Predictions of a model fitted to DFT for known or invented materials.

We ran ML-r2SCAN+rVV10 on In$_{2}$KSb$_{2}$ (R$\bar{3}$m, #166) and found that its predicted energy gap is 0.0 eV.
When Mg3CdMnSbO6 (C2) is calculated with ML-r2SCAN+U, the predicted energy gap is 0.8 eV.
We ran ML-r2SCAN meta-GGA on Sn$_{2}$V$_{2}$Cr$_{3}$ (R$\bar{3}$m, #166) and found that its predicted energy gap is 0.0 eV.
We ran ML-r2SCAN meta-GGA on BiZr$_{2}$Sc$_{2}$As (I4mm, #107) and found that its predicted energy gap is 0.0 eV.
When Mg$_{20}$Mo$_{3}$B$_{6}$ (C2/m, #12) is calculated with ML-DFT (PBEsol), the predicted energy gap is 0.0 eV.
We ran ML-r2SCAN+rVV10 on NiCaC$_{2}$ (P4/mmm, #123) and found that its predicted energy gap is 0.0 eV.
We ran ML-r2SCAN meta-GGA on MoAl$_{3}$Ti (I4$_{1}$/amd, #141) and found that its predicted energy gap is 0.0 eV.
We ran ML-r2SCAN+U on SnTi$_{2}$O$_{6}$ (C2/m, #12) and found that its predicted energy gap is 2.6 eV.